Compound & Symmetry & Case & Theory & Activation energy for migration [eV] \\
\hline
TbCr6Cd4Ir2Se18 & P4332 & Cd migration by the interstitial mechanism, charge: 1, path: the easiest & ML-HSE06 on a learned potential's paths & 0.54 \\
ScO & Fm$\bar{3}$m, no. 225 & interstitial O diffusion, path: the easiest & ML-r2SCAN on a learned potential's paths & 1.10 \\
Cs$_{8}$ThMgBi$_{2}$Sb$_{2}$ & Cc, no. 9 & migration of the Mg vacancy, ion charge: 3, path: the easiest & ML-r2SCAN on a learned potential's paths & 1.12 \\
NiBr$_{2}$ & R$\bar{3}$m, no. 166 & interstitial Ni diffusion, ion charge: 2, path: the easiest & ML-r2SCAN+U+rVV10 on a learned potential's paths & 1.11 \\
ThMn$_{2}$Si$_{2}$ & I4/mmm, no. 139 & migration of the Mn vacancy, path: the easiest & ML-r2SCAN on a learned potential's paths & 1.74 \\
Li$_{2}$Mn$_{2}$GeO$_{5}$ & Cmc2$_{1}$, no. 36 & migration of the Li vacancy, ion charge: 3, path: the easiest & ML-HSE06 on a learned potential's paths & 0.68 \\
BaGeO3 & P21/c & O migration by the vacancy mechanism, charge: -2, path: the easiest & ML-r2SCAN on a learned potential's paths & 0.55 \\
LiSbS$_{2}$ & C2/c, no. 15 & migration of the Li vacancy, ion charge: 2, path: the easiest & ML-HSE06 on a learned potential's paths & 0.51 \\
CuSiO$_{3}$ & C2/c, no. 15 & interstitial Cu diffusion, ion charge: 2, path: the easiest & ML-r2SCAN on a learned potential's paths & 0.74 \\
CuSc15O24 & P1 & Sc migration by the interstitial mechanism, charge: 2, path: the easiest & ML-r2SCAN on a learned potential's paths & 1.63 \\
Al$_{2}$Si$_{2}$O$_{7}$ & C2/m, no. 12 & migration of the Al vacancy, ion charge: 3, path: the easiest & ML-r2SCAN on a learned potential's paths & 1.67 \\
Ba$_{5}$Ta$_{4}$O$_{15}$ & P$\bar{3}$m1, no. 164 & migration of the O vacancy, ion charge: -2, path: the easiest & ML-HSE06 on a learned potential's paths & 1.23 \\
Y$_{6}$Rh$_{7}$Al$_{16}$ & Fm$\bar{3}$m, no. 225 & interstitial Al diffusion, path: the easiest & ML-r2SCAN on a learned potential's paths & 1.88 \\
Pb$_{2}$YInS$_{5}$ & P2, no. 3 & interstitial Pb diffusion, ion charge: 1, path: the easiest & ML-HSE06 on a learned potential's paths & 0.47 \\
Ca2ZnIrO6 & C2/m, monoclinic & Ir vacancy hopping, ion charge: 2, path: the easiest & ML-r2SCAN on a learned potential's paths & 2.53 \\
ordered Ga$_{0.625}$Al$_{0.375}$As & P$\bar{4}$, no. 81 & migration of the Al vacancy, ion charge: 3, path: the easiest & ML-r2SCAN on a learned potential's paths & 2.08 \\
SrCdO2 & Cmcm, orthorhombic & Sr vacancy hopping, ion charge: 2, path: the easiest & ML-HSE06 on a learned potential's paths & 1.45 \\
LiNbO$_{3}$ & R3c, no. 161 & interstitial Li diffusion, ion charge: 1, path: the easiest & ML-r2SCAN on a learned potential's paths & 0.77 \\
Lu$_{2}$Fe$_{6}$CoB$_{3}$ & P6/mmm, no. 191 & migration of the Fe vacancy, path: the easiest & ML-r2SCAN on a learned potential's paths & 1.63 \\
B$_{10}$F$_{12}$ & P2$_{1}$/m, no. 11 & migration of the F vacancy, ion charge: -1, path: the easiest & ML-r2SCAN+rVV10 on a learned potential's paths & 0.87 \\
TiC & Fm$\bar{3}$m, no. 225 & interstitial C diffusion, path: the easiest & ML-r2SCAN on a learned potential's paths & 0.33 \\
Mn$_{5}$B$_{3}$ & I4/mcm, no. 140 & migration of the Mn vacancy, path: the easiest & ML-r2SCAN on a learned potential's paths & 1.94 \\
BaBi2O4 & C2/c & O migration by the interstitial mechanism, charge: -2, path: the easiest & ML-HSE06 on a learned potential's paths & 0.72 \\
ordered Zr$_{3.2}$Ti$_{4.8}$Zn$_{2}$Bi & Cmcm, no. 63 & migration of the Ti vacancy, path: the easiest & ML-r2SCAN on a learned potential's paths & 0.95 \\
Ca4InGe2SbN8 & Cm & Ca migration by the interstitial mechanism, charge: 2, path: the easiest & ML-HSE06 on a learned potential's paths & 0.67 \\
zinc-blende HgTe & - & migration of the Te vacancy, path: the easiest & ML-r2SCAN+rVV10 on a learned potential's paths & 0.94 \\
Cu2GeSiTe4 & I-42m & Cu migration by the interstitial mechanism, charge: 1, path: the easiest & ML-r2SCAN+rVV10 on a learned potential's paths & 0.20 \\
CaHf$_{5}$O$_{11}$ & Cmcm, no. 63 & migration of the Ca vacancy, ion charge: 3, path: the easiest & ML-r2SCAN on a learned potential's paths & 1.59 \\
YScS$_{3}$ & R3c, no. 161 & migration of the S vacancy, ion charge: -2, path: the easiest & ML-r2SCAN on a learned potential's paths & 1.00 \\
Li$_{2}$GeSe$_{3}$ & Cc, no. 9 & interstitial Li diffusion, ion charge: 1, path: the easiest & ML-r2SCAN+rVV10 on a learned potential's paths & 0.25 \\
HfO$_{2}$ & Pbca, no. 61 & migration of the O vacancy, ion charge: -2, path: the easiest & ML-r2SCAN on a learned potential's paths & 0.69 \\
Sc$_{3}$AlO$_{6}$ & P2$_{1}$2$_{1}$2$_{1}$, no. 19 & migration of the O vacancy, ion charge: -2, path: the easiest & ML-r2SCAN on a learned potential's paths & 0.78 \\